ML-HSE06 gives AlLaMgO4 in No. 121 a clamped-ion dielectric permittivity ε(∞) of 3.6.
ML-r2SCAN+rVV10 predicts that Zn2InPd5 in No. 55 has a compression modulus of 166 GPa.